# ML estimates

RuS$_{2}$ (Pa$\bar{3}$, no. 205), F replacing S (FS) by ML-r²SCAN with HSE06 band edges (remark: further charges may be stable) → (0/+) charge transition level above the VBM 1.2 eV
cubic GaP(110)/trigonal CaMg$_{2}$Bi$_{2}$(0001) stack by ML-r²SCAN+rVV10 with HSE06 band edges → valence band offset E$_{v}$(GaP) − E$_{v}$(CaMg$_{2}$Bi$_{2}$) -1.3 eV
Na$_{4}$CrSbO$_{6}$ (C2, no. 5) by ML-r²SCAN+U (remark: without LO-TO splitting) → ω$_{max}$(Γ) 617 cm⁻¹
Mg3MoN4 (Pmn21), interstitial H by ML-DD-RSH-CAM (remark: further charges may be stable) → (0/+) charge transition level above the VBM 3.4 eV
ScSi$_{2}$ (I4$_{1}$/amd, no. 141), (105) surface plane by ML-RPBE → DFT (RPBE) adsorption energy for H* -0.1 eV
Ba$_{2}$Se$_{3}$ (Cmc2$_{1}$, no. 36) by ML-r²SCAN+rVV10 → estimated band gap 1.3 eV
ZrVSi on AlGaN$_{2}$(10$\bar{1}$0) by ML-r²SCAN with HSE06 band edges (remark: this method failed a lab check) → electron Schottky barrier 1.7 eV
CaGaF$_{5}$ (C2/c, no. 15), O replacing F (OF) by ML-HSE06 (remark: further charges may be stable) → (0/+) charge transition level above the VBM 1.4 eV
V(110)/ilmenite-type ZnTiO$_{3}$(0001) by ML-r²SCAN+rVV10 with HSE06 band edges → electron Schottky barrier 0.7 eV
Sc(0001)/Ca-terminated orthorhombic perovskite-type CaZrO$_{3}$(010) by ML-r²SCAN+rVV10 (remark: this method failed a lab check) → interfacial work of separation 1.7 J/m^2
NiAl(110)/rock salt-type LiCl(110) by ML-r²SCAN+rVV10 with HSE06 band edges → electron Schottky barrier 4.1 eV
Nb$_{6}$BiB$_{4}$N$_{7}$ (I4/mcm, no. 140) by ML-r2SCAN → enthalpy of formation -1.1 eV per atom
YRe$_{2}$TcW$_{4}$ (Cm, no. 8) by ML-PBEsol+SOC → electron-phonon resistivity at 300 K 60 uOhm cm
Cs$_{2}$SiAs$_{2}$ (Ibam, no. 72), (010) surface plane by ML-r2SCAN → specific surface energy 0.1 J/m^2
BaFe$_{2}$As$_{2}$ (I4/mmm, no. 139), diffusion of interstitial Fe, path: the easiest by ML-r²SCAN on a learned potential's paths → E$_{m}$ 0.9 eV
Ni$_{4}$B$_{3}$ on CdTe(110) by ML-r2SCAN → interface energy E$_{int}$ 1.3 J/m^2
Mg$_{4}$InSbO$_{8}$ (Cmmm, no. 65) by ML-r2SCAN → m$_{h}$* 2.7 m_0
C6H8I4N4Pb (C2/c) by ML-r2SCAN → incompressibility 12 GPa
AlAs0.1875P0.8125/Zn0.4375Cd0.5625S0.5625Se0.0625Te0.375 on GaSb(110) by ML-HSE06+SOC (remark: this method failed a lab check) → conduction band offset E$_{c}$(Zn$_{0.4375}$Cd$_{0.5625}$S$_{0.5625}$Se$_{0.0625}$Te$_{0.375}$) − E$_{c}$(AlAs$_{0.1875}$P$_{0.8125}$) 0.0 eV
La$_{2}$NiIr$_{2}$ (Immm, no. 71) by ML-r2SCAN → plasma frequency 3.1 eV
PbCu2(SeO3)3 (P-1) by ML-PBEsol+U (remark: without LO-TO splitting) → ω$_{max}$(Γ) 817 cm⁻¹
ML SnSe$_{2}$ on a CoSi$_{2}$(110) electrode by ML-r²SCAN+rVV10 with HSE06 band edges (remark: this method failed a lab check) → electron Schottky barrier 0.3 eV
Lu3Zr2BiC6 (C2/m) by ML-r2SCAN → enthalpy of formation -0.5 eV per atom
Cd$_{2}$In$_{2}$Rh$_{5}$Au (P4/mmm, no. 123) by ML-r2SCAN → plasma frequency 4.7 eV